Compound, Space group, System, Functional, Result
PdOs2O6, "Immm, no. 71", "oxygen hopping between interstitial positions, path: the easiest", ML-r²SCAN on a learned potential's paths, migration energy 1.0 eV
Be2Ge5N8(110) surface, "Pmn2_1, no. 31", -, ML-r2SCAN meta-GGA, ionisation energy 6.0 eV